Estimates, from a fitted model

For each compound: ML-estimated energy of formation [eV/at.]; ML-estimated bulk modulus B [GPa]; ML-estimated Young modulus [GPa]; ML-estimated volume per atom [Å³]; ML-estimated coefficient of thermal conductivity [W m⁻¹ K⁻¹]
Tm2Pd2O7: -2.16 207 236 11.44 4.69
TlAl2: 0.09 57 41.7 21.2 60
FeI: -0.27 22.4 30.7 26.3 2.17
Na2MoS4: -0.91 21.5 23.8 24.0 1.46
SiZr4: -0.54 112 169 20.9 11.9
GdBa0.7Zn0.3O2.968: -3.16 121 140 15.10 1.77
Cu2GeO3: -1.17 77 68 12.28 2.64
Pd(SeO3)2: -0.74 24.2 42.2 14.33 4.23